## BPd6Mg (P4/mmm)
ML-r2SCAN results
net magnetic moment: 0.000 μB per atom

## ScPO2S2 (C2/m), for T = 300 K
ML-r2SCAN+rVV10 results
median lifetime (heat carriers): 6.7 ps